Estimates for ideal, clean interfaces

## GaAs(110) (F-43m) grown on Na2S(111) (Fm-3m)
ML-r²SCAN+rVV10 results
work of separation: 0.32 J/m²

## Tm(0001) (P63/mmc) grown on LaZn5(10-10) (P6/mmm)
ML-r²SCAN+rVV10 results
work of separation: 2.78 J/m²

## Pnma MoO3(100) on F-43m GaP(100)
ML-r²SCAN+rVV10 results
work of separation: 0.85 J/m²

## Zr5Te6(10-10) (P-3m1) grown on Rb2PtCl6(111) (Fm-3m)
ML-r²SCAN+rVV10 results
remark: this method failed a lab check: work of separation
work of separation: 0.56 J/m²

## Co2MnSn(110) (Fm-3m) grown on Zr5Al3C(10-11) (P63/mcm)
ML-r²SCAN+rVV10 results
work of separation: 3.31 J/m²

## Pb(110) (Fm-3m) grown on Nb3Si(100) (P42/n)
ML-r²SCAN+rVV10 results
work of separation: 2.26 J/m²

## Fm-3m Ag(111) on I-42d SiO2(100)
ML-r²SCAN+rVV10 results
remark: this method failed a lab check: work of separation
work of separation: 1.42 J/m²

## Pm-3m MgPd(100) on I4/mmm Ba2ZnN2(101)
ML-r²SCAN+rVV10 results
remark: this method failed a lab check: work of separation
work of separation: 1.14 J/m²

## MgPd(110) (Pm-3m) grown on ThRh3(100) (Pm-3m)
ML-r²SCAN+rVV10 results
work of separation: 3.11 J/m²

## Ba(110)/Pd2Si(10−11) (Fe2P structure)
ML-r²SCAN+rVV10 results
remark: this method has passed no lab check, and failed one on pairs that react
work of separation: 2.24 J/m²

## PtSn(10-11) (P63/mmc) grown on HfTe5(010) (Cmcm)
ML-r²SCAN+rVV10 results
work of separation: 1 J/m²

## Ima2 Ba2In2O5(100) on Pbam PbZrO3(001)
ML-r²SCAN+rVV10 results
work of separation: 2.12 J/m²